Crystal; Space group; Case; Method; Remark; Result
TaIr/Ge(111) Schottky contact; -; -; ML-r2SCAN with HSE06 band edges; this method failed a lab check; barrier height Φ_Bn 0.6 eV
amorphous Al44La31P25 oxide; -; -; ML-r2SCAN+rVV10; a learned potential made the glass; Young's modulus 82 GPa
Ba8Zn3CdS12; Pnma; -; ML-r2SCAN+rVV10; without LO-TO splitting; highest-frequency Γ mode without LO–TO splitting 334 cm^-1
Cl6 Pb1 Re1; P-31c; -; ML-r2SCAN+rVV10; -; ΔE_f -1.1 eV atom⁻¹
Cd1 Hg2 S4 Si1; Pmn21; silicon on the mercury site (Si_Hg), in the growth environment that most promotes this defect; ML-r2SCAN with HSE06 band edges; further charges may be stable; defect formation energy E^f for a mid-gap Fermi level 1.1 eV
ZnS1−xTex (x = 0.1875)/Ge heterojunction, (110) orientation, at the in-plane lattice constant of Ge; -; -; ML-HSE06 + spin-orbit coupling; this method failed a lab check; conduction band step from ZnS0.8125Te0.1875 to Ge 0.0 eV
Ag2 F2 S1 Se1 Sr2; P4mm; barium replacing fluorine (Ba_F); an ML model of the study of a defect (r2SCAN+rVV10, against HSE06's band edges); further charges may be stable; E_form (mid-gap Fermi level, growth conditions favoring the defect) 4.9 eV
Sn(SeO3)2 (tin(IV) selenite); P21/c; nitrogen replacing oxygen (N_O); ML-r2SCAN with HSE06 band edges; further charges may be stable; E(+1/0) - E_VBM 1.6 eV